Predictions of a model fitted to DFT for known or invented materials (not simulated directly)

Compound, Symmetry, Case, Theory, Remark, Result
Sc₆VFe₄Ru₄, Cm, -, ML-r2SCAN, -, ΔHf -0.3 eV per atom
"GaAsSb (Sb content 62.5%)/InAlAs (In content 31.25%) interface, pseudomorphic on In₀.₇₅Al₀.₂₅As(001)", -, -, ML-HSE06 with spin–orbit coupling, this method failed a lab check, valence band offset ΔEv (positive if lower in In₀.₃₁₂₅Al₀.₆₈₇₅As) 0.7 eV
Ra₂GaTaO₆, Fm-3m, "paired Ga-on-Ta and Ta-on-Ga antisites, charge: 0", ML-r2SCAN, -, formation energy of a close antisite pair 1.1 eV
CoWF6, R-3, -, ML-r2SCAN+U and HSE06, -, static dielectric constant ε0 5.5
Na₃Y₂PuS₆, C2/m, -, ML-r2SCAN, -, ion-clamped dielectric constant 4.9
Sr₃GeO₅, P4/ncc, at 300 K, ML-r2SCAN, -, lattice thermal conductivity κl in the absence of isotopic disorder 1.9 W m-1 K-1
largely disordered ReW on amorphous Al2O3 with 4.5 O/nm² between them, -, -, ML-r2SCAN, a learned potential made the glass, work of separation with slabs frozen at the interface geometry 2.1 J m⁻²
Zr₂VCo, Pnma, -, ML-r2SCAN, -, ΔHf -0.1 eV per atom
a-SiO₂–W₃Ni interface, -, -, ML-r2SCAN, a learned potential made the glass, work of separation with slabs frozen at the interface geometry 1.5 J m⁻²
Tb2Sc2Ga2H3, I4/mmm, -, ML-r2SCAN, -, ΔHf -0.7 eV per atom
Pb₁₆Ti₁₅SnO₄₈, I4/mmm, -, ML-r2SCANh, -, ΔHf -2.5 eV per atom
non-crystalline Ca₃₂Si₃₃Se₃₅, -, -, ML-r2SCAN+rVV10, a learned potential made the glass, mass density ρm 3.2 g/cm³
BeMoO₄, C2/m, (110) surface, ML-r2SCAN+rVV10, -, IP 7.7 eV
Cu (111) contact to monolayer PdSe₂, -, -, ML-r2SCAN+rVV10, -, unrelaxed interfacial cleavage energy 1.9 J m⁻²
K₂NaN, P6₃/mmc, (0001) surface, ML-r2SCAN+rVV10, -, IP 1.9 eV
IrSn–CdTe (110) interface, -, -, ML-r2SCAN, -, areal energy density of the interface 0.8 J m⁻²